| Crystal | Functional | Remark | Static dielectric constant |
|---|---|---|---|
| Bi-Si-B-O-N glass (cation ratio Bi:Si:B = 73:18:9, N/(N+O) = 0.34) | ML-r²SCAN | a learned potential made the glass | 23.5 |